Approximate values: calculated results with some random noise added.

For the energy to transfer the dopant from the Al0.5Ga0.5As interior to the interface for Bi_As at the Al0.5Ga0.5As/GaAs(001) interface (areal density 1.56 × 10¹⁴ cm⁻²), the approximate HSE06 value is -0.18 eV.
Evaluating the energy to transfer the dopant from the Si0.5Ge0.5 interior to the interface for B incorporated on Ge or Si sites at the boundary between the Si0.5Ge0.5 layer and the underlying Si(110) (areal density 1.19 × 10¹⁴ cm⁻²) (remark: the alloy is an ordered stand-in) with approximate r2SCAN gives about 0.1 eV.
For a substitutional Se impurity (As or P site) at the In0.5Ga0.5As/InP(001) interface (areal density 0.72 × 10¹⁴ cm⁻²), we find the approximate r2SCAN energy to transfer the dopant from the InP interior to the interface to be 0.0 eV.
Property: energy to transfer the dopant from the Al0.25Ga0.75As interior to the interface; system: interstitial H at the Al0.25Ga0.75As/GaAs(001) interface (areal density 1.56 × 10¹⁴ cm⁻²); approximate r2SCAN value: -0.01 eV.
Density functional theory with approximate r2SCAN puts the energy to transfer the dopant from the InP interior to the interface for interstitial H at the In0.5Ga0.5As/InP(001) interface (areal density 1.43 × 10¹⁴ cm⁻²) at about 0.08 eV.
Property: interface segregation energy E_seg with respect to bulk Ge; system: B in place of Ge or Si at the interface of Ge on Si(001) (0.84×10¹⁴ per cm²); approximate r2SCAN value: 0.0 eV.
Approximate HSE06 energy to transfer the dopant from the Al0.5Ga0.5As interior to the interface for P_As at the Al0.5Ga0.5As/GaAs(001) interface (areal density 1.56 × 10¹⁴ cm⁻²): about 0.0 eV.
The approximate r2SCAN prediction for the energy to transfer the dopant from the GaN interior to the interface of O in place of N at the interface of Al0.25Ga0.75N on GaN(0001) (0.95×10¹⁴ per cm²) is about 0.04 eV.
The interface segregation energy E_seg with respect to bulk Ge that approximate r2SCAN assigns to the Cl interstitial at the interface between Ge and the Si(111) substrate (areal density 1.95 × 10¹⁴ cm⁻²) (remark: another sort of site lies lower) is 0.0 eV.
Modelling the Na interstitial at the interface between GaAs and the Ge(001) substrate (areal density 1.55 × 10¹⁴ cm⁻²) with approximate r2SCAN, one finds that the interface segregation energy E_seg with respect to bulk Ge is about -0.16 eV.
The approximate r2SCAN result for the energy to transfer the dopant from the GaN interior to the interface of interstitial Cl at the In0.25Ga0.75N/GaN(0001) interface (areal density 2.85 × 10¹⁴ cm⁻²) is -1.15 eV.
Checked the approximate r2SCAN energy to transfer the dopant from the Al0.25Ga0.75As interior to the interface for Bi_As at the Al0.25Ga0.75As/GaAs(001) interface (areal density 0.78 × 10¹⁴ cm⁻²) and got about -0.09 eV.
